* Sr3GeO (Imma): ML-r2SCAN+rVV10 effective mass of a hole (m*h) 0.19 mₑ
* Mn2N2O19Pd4Te2V (P-1): ML-r2SCAN+U effective mass of a hole (m*h) 7 mₑ
* Au32GeInS19Sc (P-1): ML-r²SCAN effective mass of a hole (m*h) 2.1 mₑ
* Al7As7Se11TeZn7 (Pca21): ML-r2SCAN, without spin-orbit coupling, averaged at 300 K, over all directions ⟨mh*⟩ 0.7 mₑ